Cs2Na2Ta3WO12 (R3m); ML-DFT (r2SCAN); bulk resistivity at room temperature 48 μΩ·cm
CaAg5Al7 (Imm2); ML-DFT (r2SCAN); bulk resistivity at room temperature 14 μΩ·cm
Fe2Pd5 (I4/mmm); ML-DFT (r2SCAN); bulk resistivity at room temperature 5 μΩ·cm
Th2CCo (R-3m); ML-DFT (r2SCAN); bulk resistivity at room temperature 37 μΩ·cm
SnLaAl4 (I-4m2); ML-DFT (r2SCAN); bulk resistivity at room temperature 23 μΩ·cm
CoNi7 (Fm-3m); ML-DFT-PBEsol; bulk resistivity at room temperature 2.2 μΩ·cm
NbMg2 (P63/mmc); ML-DFT-PBEsol; bulk resistivity at room temperature 37 μΩ·cm
MgAl4 (I4/mmm); ML-DFT (r2SCAN); bulk resistivity at room temperature 5 μΩ·cm
La5AgS4 (I4/m); ML-DFT (r2SCAN); bulk resistivity at room temperature 59 μΩ·cm
SrCuIn3 (I4mm); ML-DFT (r2SCAN); bulk resistivity at room temperature 12 μΩ·cm
Sc3Sn (Pm-3m); ML-DFT-PBEsol; bulk resistivity at room temperature 43 μΩ·cm
FeCoGaAl (F-43m); ML-DFT-PBEsol; bulk resistivity at room temperature 11 μΩ·cm
La3Co6P6PtAu8 (P4/mmm); ML-DFT (r2SCAN); bulk resistivity at room temperature 42 μΩ·cm
Ir3N (P6322); ML-DFT (r2SCAN); bulk resistivity at room temperature 18 μΩ·cm
Hf2Te3MoSe (P4/mmm); ML-PBEsol + SOC; bulk resistivity at room temperature 73 μΩ·cm
PdAg2Au9 (P1); ML-DFT-PBEsol; bulk resistivity at room temperature 4.0 μΩ·cm
BiRh2Te3 (P-3m1); ML-DFT-PBEsol; bulk resistivity at room temperature 44 μΩ·cm
Ba2CuIn3 (Cm); ML-DFT-PBEsol; bulk resistivity at room temperature 68 μΩ·cm
V2Ge3 (Cmcm); ML-DFT (r2SCAN); bulk resistivity at room temperature 77 μΩ·cm
ScZr3B4 (Cmmm); ML-DFT-PBEsol; bulk resistivity at room temperature 24 μΩ·cm
Pu4Nb3Sb3Rh2 (Pbam); ML-DFT-PBEsol; bulk resistivity at room temperature 178 μΩ·cm
Ca4Al9Zn16Ag6Pd3 (P21/c); ML-DFT (r2SCAN); bulk resistivity at room temperature 26 μΩ·cm
CaTbFeCoSi4 (P21/m); ML-DFT (r2SCAN); bulk resistivity at room temperature 55 μΩ·cm
WC (P-6m2); ML-DFT (r2SCAN); bulk resistivity at room temperature 12 μΩ·cm